These calculated values have been blurred a little, so none is exact

{"formula": "diamond-cubic germanium", "case": "V(Ge)-Al(Ge) associate", "xc": "approximate HSE06", "remark": "Al_Ge–v_Ge(-2) may not be converged", "binding energy (positive if they attract) (Fermi level at the valence band's top) [eV]": 0.5}
{"formula": "β-silicon nitride", "case": "C(N)-B(Si) associate", "xc": "approximate HSE06", "transition level above valence band (+2/+1) [eV]": 0.6}
{"formula": "monoclinic hafnia", "case": "V(O)-La(Hf) associate", "xc": "approximate HSE06", "remark": "at or just beyond a band edge in HSE06", "transition level above valence band (-2/-3) [eV]": 5.39}
{"formula": "4H-silicon carbide", "case": "Oᵢ-B(Si) associate", "xc": "approximate HSE06", "remark": "B_Si–O_i can rearrange into a lower defect", "binding energy (positive if they attract) (B_Si(-1) + O_i(+1) → B_Si–O_i(0)) [eV]": 1.76}
{"formula": "wurtzite zinc(II) oxide", "sg": "P6₃mc, hexagonal", "case": "Hᵢ-Mg(Zn) associate", "xc": "approximate HSE06", "binding energy (positive if they attract) (Fermi level at the conduction band's bottom) [eV]": 0.08}
{"formula": "monoclinic zirconium dioxide", "sg": "P2₁/c, monoclinic", "case": "Si(Zr)-Sc(Zr) associate", "xc": "approximate HSE06", "remark": "the host may rearrange around Sc_Zr–Si_Zr(+1)", "binding energy (positive if they attract) (Sc_Zr(0) + Si_Zr(+1) → Sc_Zr–Si_Zr(+1)) [eV]": 0.06}
{"formula": "hafnon (hafnium orthosilicate)", "case": "Hᵢ-V(O) associate", "xc": "approximate HSE06", "binding energy (positive if they attract) (v_O(-1) + H_i(-1) → v_O–H_i(-2)) [eV]": 0.8}
{"formula": "hexagonal boron nitride", "case": "interstitial O diffusion, charge state -2", "xc": "approximate r2SCAN", "migration barrier (within the (0 0 1) plane) [eV]": 0.28}
{"formula": "α-quartz silicon dioxide", "case": "Sn(Si)-Ga(Si) associate", "xc": "approximate HSE06", "remark": "the host may rearrange around Ga_Si–Sn_Si(+1)", "transition level above valence band (+1/0) [eV]": 0.5}
{"formula": "α-aluminum oxide", "sg": "R3̄c, rhombohedral", "case": "Ge(Al)-F(O) associate", "xc": "approximate HSE06", "remark": "some electrons of F_O–Ge_Al(-3) may be the host's own", "binding energy (positive if they attract) (F_O(-1) + Ge_Al(-2) → F_O–Ge_Al(-3)) [eV]": 2.16}
{"formula": "β-gallium(III) oxide", "case": "Zr(Ga)-N(O) associate", "xc": "approximate HSE06", "remark": "N_O–Zr_Ga(+5) may not be converged; the host may rearrange around N_O–Zr_Ga(+5)", "transition level above valence band (+5/+2) [eV]": -0.16}
{"formula": "SnO2", "sg": "P42/mnm", "case": "Zr migration by the interstitial mechanism, rutile, charge +4", "xc": "approximate r2SCAN", "migration barrier (along [0 0 1]) [eV]": 1.37}
{"formula": "2H-aluminum nitride", "case": "Zn(Al)-Mg(Al) associate", "xc": "approximate HSE06", "binding energy (positive if they attract) (Mg_Al(-1) + Zn_Al(-1) → Mg_Al–Zn_Al(-2)) [eV]": -0.59}
{"formula": "HZO (HfZrO₄)", "sg": "Pc, monoclinic", "case": "V(O)-V(Hf) associate, ordered alloy", "xc": "approximate HSE06", "remark": "v_Hf–v_O(-4) may not be converged; v_Hf–v_O(-6) may not be converged", "transition level above valence band (-4/-6) [eV]": 5.58}
{"formula": "wurtzite gallium(III) nitride", "sg": "P6₃mc, hexagonal", "case": "Sn(Ga)-In(Ga) associate", "xc": "approximate HSE06", "binding energy (positive if they attract) (Fermi level at the valence band's top) [eV]": -0.26}
{"formula": "diamond cubic silicon", "case": "Hᵢ-Zn(Si) associate", "xc": "approximate HSE06", "transition level above valence band (0/-1) [eV]": -0.31}